Rough figures, taken from calculations and perturbed at random.

At the approximate PBE0 level, the E<sub>bind</sub> (Sn<sub>Hf</sub><sup>×</sup> + N<sub>i</sub>′′′ → (Sn<sub>Hf</sub>-N<sub>i</sub>)′′′, > 0 is attractive) for the Sn<sub>Hf</sub>-N<sub>i</sub> associate in m-HfO<sub>2</sub> (remark: N_i(-3) can rearrange into a lower defect; the host may rearrange around N_i(-3); N_i can rearrange into a lower defect) is about -0.10 eV.
In the approximate r²SCAN description of a largely disordered NiTi/amorphous Al<sub>2</sub>O<sub>3</sub> stack, with 2 interfacial O atoms per nm² (remark: a learned potential made the glass), the unrelaxed W<sub>ad</sub> is about 3.52 J/m^2.
Approximate HSE predicts the E<sub>bind</sub> (Al<sub>B</sub><sup>×</sup> + Si<sub>B</sub>′ → (Al<sub>B</sub>-Si<sub>B</sub>)′, > 0 is attractive) for the Al<sub>B</sub>-Si<sub>B</sub> associate in hexagonal BN to be 1.27 eV.
For the metastable trap depth E<sub>c</sub> − E<sub>t</sub> (2+/1+) for the Va<sub>N</sub>-H<sub>i</sub> associate in β-Si<sub>3</sub>N<sub>4</sub>, the approximate HSE value is about 3.53 eV.
Modelling hexagonal NbSi<sub>2</sub>(0001) on a hexagonal YGa<sub>2</sub>(11-20) substrate with approximate r²SCAN+rVV10, one finds that the ideal work of separation is about 2.6 J/m^2.
With approximate HSE, the interface segregation energy with respect to a bulk-like site in InP for Ga substituting for Al or In at the In<sub>0.5</sub>Al<sub>0.5</sub>As/InP(001) interface (2D concentration of 1.43×10¹⁴ atoms per cm²) is -0.01 eV.
The table lists the approximate r²SCAN with hybrid band edges hole injection barrier for amorphous Y0.8Ta0.2O1.7 on GaN (remark: a learned potential made the glass) as 1.0 eV.
The approximate HSE06 (VASP, unrelaxed) result for the Φ<sub>Bn</sub> shift of a-Ti<sub>0.33</sub>(Si,Ge)0.67/Si<sub>0.5</sub>Ge<sub>0.5</sub> contact sample 4 with Al incorporated on Ge site 4 (layer 2, neighbouring atoms: 1 Ti, 3 Ge, 1 Si) is 0.39 eV.
Entry for the Al<sub>Zr</sub>-Mg<sub>Zr</sub> associate in monoclinic ZrO<sub>2</sub> (remark: the host may rearrange around Al_Zr–Mg_Zr(0)): approximate r²SCAN E<sub>bind</sub> (Al<sub>Zr</sub><sup>×</sup> + Mg<sub>Zr</sub><sup>×</sup> → (Al<sub>Zr</sub>-Mg<sub>Zr</sub>)<sup>×</sup>, > 0 is attractive) = about 0.71 eV.
As for Nb on Sn's site next to a vacancy of O in rutile SnO2 (P42/mnm), the lowest energy found relative to the nearest-neighbour configuration for defects 3.61 Å apart in charge state +3 with approximate r²SCAN comes out at -0.02 eV.
